ML-r²SCAN+rVV10 predicts that monoclinic ordered GaTeBr₀.₅Cl₀.₅(010) in Cc, no. 9 has a surface energy of 0.32 J/m².
ML-DFT (r2SCAN) predicts that the (100) surface of CaWON2 in Pmc21 has an ionization potential of 4.91 eV.
ML-DFT (r2SCAN) gives a neutral vacancy on the N sublattice in tetragonal TiCaN₂ in P4/nmm, no. 129 (N-rich) a formation energy of 3.06 eV.
ML-DFT (r2SCAN) predicts that a-SiO₂/(Ce,Pm)Ox/a-HfO₂ (Ce:Pm = 75:25 in the interlayer) (remark: a learned potential made the glass; this method failed a lab check; the HfO2 is largely crystalline) has a threshold shift of -0.488 V.
ML-DFT (r2SCAN) predicts that the (001) surface of SnP in C2/m has an ionization potential of 5.15 eV.
ML-DFT (r2SCAN) predicts that amorphous Al₀.₈₃Mg₀.₁₇O₁.₄₁₅ (remark: a learned potential made the glass) has a formation energy of -3.07 eV/atom.
ML-DFT (r2SCAN) gives rhombohedral Au₉Pd₉Mn₄La₂ in R3m, no. 160 a shear modulus of 38.2 GPa.
ML-r²SCAN with HSE06 band edges predicts that a ScGe/InGaAs₂(110) stack (remark: this method failed a lab check) has an electron barrier of -0.22 eV.
ML-DFT (r2SCAN) predicts that a neutral B vacancy in Nb2VB3Ir3 in P-42m (B-rich) has a formation energy of 1.27 eV.
an ML model of a learned potential predicts that amorphous Al₀.₇₅La₀.₂₅OxNy (N/(N+O) = 0.2) has a density of 4.08 g/cm³.
ML-r²SCAN with HSE06's shift gives amorphous Co53Ge18La18Ti11 oxide (remark: a learned potential made the glass; this method failed a lab check) a predicted Tauc gap of 4.11 eV.
ML-DFT (r2SCAN) predicts that LiAg2US4 in P42/mnm (at 300 K) has an isotopically pure lattice thermal conductivity of 0.97 W/(m K).
an ML model of the study of adsorption in HSE06+D4 (starting from r²SCAN's structures) gives monoclinic VSbTe₄(001) in C2/m, no. 12 an adsorption energy of F by HSE06+D4 of 0.75 eV.
ML-HSE06+SOC predicts that the InₓAl₁₋ₓP (x = 0.625)/GaAs heterojunction, pseudomorphic on InP(001) (remark: this method failed a lab check) has a hole barrier from the first layer into the second of -0.67 eV.
ML-r²SCAN+rVV10 predicts that NaRhO₂(0001) on tetragonal BaTiO₃(110) (remark: this method failed a lab check) has a work of separation of 0.83 J/m².
ML-r²SCAN+rVV10 gives dilute N at a substitutional site in rhombohedral carbon in R-3m, no. 166 a heat of solution from its element of 0.78 eV.